Estimates, from a fitted model

Columns: ML-estimated direct band-gap energy [eV]; ML-estimated volume modulus [GPa]
Au2Se3 = 1.10 32.3
Lu0.8Sc0.2N (lutetium scandium nitride) = 1.46 202
Mn1 O8 P2 Ru1 = 1.66 83
Ag2 S6 Se10 Sr12 W1 = 2.50 47.7
As3 Pt1 Si3 = 1.34 110
Sb0.4P1.6 = 1.08 36.5
As2 Hg1 S4 = 2.05 20.9
Zn2Ge (zinc germanide) = 0.91 71
GeS0.8Se0.2 (space group Pnma, no. 62) = 1.49 38.2
STa3O10 = 4.16 109
SrMgAs2 (strontium magnesium arsenide) = 1.46 49.1
Na2PdN2 (sodium palladium nitride) = 1.83 57
F1 Te2 = 1.76 31.0
GeS0.07Se0.93 = 1.23 36.1
calcium phosphide = 2.21 48.4
Pb0.5Sr0.5Ti0.99Re0.01O3 (space group P4mm, no. 99) = 3.55 116